NiMg4O5 (Cmc21) | ML-HSE06+D3 | predicted bandgap: 4.6 eV